Every entry in this file is a machine-learned estimate of what the listed functional would return, not a calculated or measured result. Some random noise has been added.

Applied to a H_O-Al_i pair in anatase titanium dioxide (I4_1/amd, tetragonal), surrogate HSE06 gives the binding energy (positive if they attract) (between neutral defects) as 1.5 eV.
Modelling the 1NN complex of the gallium-on-W substitution with one gold atom adsorbed on the sheet in WSe₂ monolayer with surrogate HSE06, one finds that the binding energy (cost of moving the two defects far apart, all species neutral) is 1.82 eV.
The surrogate HSE06 number for the neutral-pair binding energy (positive when the pair is more stable than its separate neutral parts) of MoS₂ monolayer with one lithium atom in place of a host Mo atom sitting right next to the tungsten-on-Mo substitution is about 0.6 eV.
System: magnesium on a host lattice site at the junction of Hf₅Si₃ and Ge (001) (remark: an idealized interface); functional: surrogate r²SCAN; minimum segregation energy (interface minus semiconductor interior, at the most favourable site): -1.7 eV.
Question: For aluminum on a host lattice site sitting between the Rh₂Sn film and the Si (111) surface (remark: an idealized interface), what is the bulk-to-interface transfer energy (dopant energy at the best interface site minus that in the semiconductor) in surrogate r²SCAN? Answer: about -1.7 eV.
Q: What is the surrogate r2SCAN+rVV10 film-substrate work of separation (including relaxation, with the impurity remaining on the surface where it is more stable) for CuAu (101) on SiC (10-10) (4H type) with 11.3 atoms of sulfur per square nanometre between them (remark: this method failed its lab check)? A: about 0.74 J/m2.
Here the binding energy (positive if they attract) (between neutral defects) for a pair made of Ge incorporated on the Zn sublattice and F incorporated on the S sublattice in zinc-blende ZnS (F-43m) is given by surrogate HSE06 as about 2.35 eV.
Question: For a complex of substitutional Cr and the N interstitial in Si-I, what is the binding energy for neutral defects (> 0 is attractive) in surrogate HSE06? Answer: 2.3 eV.
Estimated pairing energy (positive means attraction) for neutral defects for the niobium-tungsten pair (Nb_Sr–Wᵢ) in antiferrodistortive strontium titanium oxide (surrogate HSE06): about 3.8 eV.
In the case of a nearest-neighbor Fe_{i}–W_{i} pair in gallium phosphide GaP, the E_bind for neutral defects (energy released on pairing) from surrogate HSE06 is about 1.53 eV.
The surrogate HSE06 functional places the binding energy for neutral defects (positive if bound) for Te on O's site next to interstitial W in anatase TiO2 (I41/amd) at 0.8 eV.
Checked the surrogate r²SCAN relaxed work of separation (cost per unit area of detaching the film, with the impurity on the more favourable face) for an overlayer of W (110) on molybdenum disilicide-type WSi₂ (101) with oxygen impurities at 9.3e14 cm⁻² at the buried interface (remark: not checked against measurements) and got 1.09 J/m2.
What does surrogate HSE06 give for the pairing energy (energy released on pairing) for neutral defects of the B_Sr–H_O center in antiferrodistortive strontium titanium trioxide? 0.6 eV.
